# Surrogate-model predictions for known or invented materials (not first-principles results)

| compound | symmetry | system | functional | remark | result |
|---|---|---|---|---|---|
| Ge | P63/mmc | dilute Pt solute | ML-r2SCAN+rVV10 | - | E_sol relative to the pure solute element 0.1 eV |
| PbSe(111)/cubic CdS(111)A interface, lattice match 2 | - | - | ML-r2SCAN+rVV10 with HSE06 band edges | - | hole barrier from PbSe into CdS 1.5 eV |
| monoclinic KNdGeS₄ | C2/m, monoclinic | - | ML-r2SCAN+rVV10 | - | hole effective mass mp* 1.1 m0 |
| hexagonal tripotassium phosphide | P6₃/mmc, hexagonal | - | ML-r2SCAN and r2SCAN+rVV10 | - | static dielectric constant ε0 12 |
| cubic ordered Cd₀.₇₅Zn₀.₂₅Te | P4̄3m, cubic | cadmium-site gadolinium, under the most favorable growth conditions for the defect | ML-r2SCAN+rVV10 with HSE06 band edges | further charges may be stable | defect formation energy E^f for a mid-gap Fermi level 1.0 eV |
| amorphous Ga-Sc-O-N (cation ratio Ga:Sc = 62:38, N/(N+O) = 0.22) | - | - | an ML model of a learned potential | - | density (d) 4.2 g/cm^3 |
| CsAgIrF6 | C2 | - | ML-r²SCAN | - | static dielectric constant ε0 5.7 |
| film of largely disordered MoNb on a-HfO₂, with 2 interfacial O atoms per nm² | - | - | ML-r²SCAN | a learned potential made the glass; this method failed a lab check | effective workfunction Φ_eff 3.9 eV |